crystal & space group & case & functional & remark & result \\
\hline
GaTiTaO$_{6}$ & Pna2$_{1}$, No. 33 & - & ML-HSE06 hybrid DFT & - & electronic permittivity 4.85 \\
AgGaTe2 & Pna21 & (010) surface, from the bulk band edges & ML-r2SCAN meta-GGA & - & ionization potential 5.08 eV \\
Mg$_{3}$Zn$_{4}$Ga$_{4}$ & Immm, No. 71 & (110) facet & ML-r2SCAN meta-GGA & - & adsorption energy of CO by r2SCAN -0.55 eV \\
Tl$_{2}$AgGe$_{12}$N$_{9}$ & Ima2, No. 46 & - & ML-r2SCAN+rVV10 & - & predicted band gap 1.19 eV \\
glassy Ge$_{0.3}$C$_{0.48}$N$_{0.22}$ (2.584 g/cm3) & - & - & ML-r2SCAN+rVV10 & a learned potential made the glass & Young's modulus 206 GPa \\
Ta$_{3}$Tc$_{2}$PtAu & Cmmm, No. 65 & (010) facet & ML-r2SCAN meta-GGA & - & work function 4.74 eV \\
Ru(0001) deposited on LaScO$_{3}$(001) & - & - & ML-r2SCAN+rVV10 with HSE06 band edges & - & electron barrier 2.38 eV \\
Ti$_{3}$Ni$_{3}$Pt$_{7}$ & Pmmm, No. 47 & (114) facet & an ML model of the study of adsorption in HSE06 (starting from r2SCAN's structures) & - & adsorption energy of F by HSE06 -1.35 eV \\
ditantalum pentoxide (Ta$_{2}$O$_{5}$) & C2/m, No. 12 & substitutional vanadium impurity at the tantalum site, Δμ at the growth limit of lowest defect ΔH$_{f}$ & ML-r2SCAN with HSE06 band edges & further charges may be stable & formation energy with Fermi level in mid gap 1.01 eV \\
CaTa$_{14}$MnN$_{13}$ & C2/c, No. 15 & - & ML-r2SCAN meta-GGA & - & shear modulus 178 GPa \\
Ni15P64S & C2 & - & ML-HSE06 hybrid DFT & - & predicted band gap 0.15 eV \\
glassy Sn$_{0.25}$Ga$_{0.23}$Ge$_{0.13}$Te$_{0.39}$ & - & - & ML-r2SCAN with HSE06's shift & a learned potential made the glass; this method failed a lab check & predicted Tauc gap 0.44 eV \\